Calculated results with some random noise added

- 4H-carborundum, As-Be pair (As$_{Si}$–Be$_{Si}$): approximate HSE06 binding energy (positive if they attract) (As_Si(+1) + Be_Si(-2) → As_Si–Be_Si(-1)) 0.92 eV
- HfO2 (Pca21), Si on Hf's site next to Ti on Hf's site: approximate HSE06 transition level above valence band (0/-1) 3.44 eV
- monoclinic zirconium(IV) oxide, Ta-O pair (Ta$_{Zr}$–O$_{i}$): approximate HSE06 (remark: Ta_Zr–O_i(+1) is lower with its parts further apart) transition level above valence band (+1/-1) 2.2 eV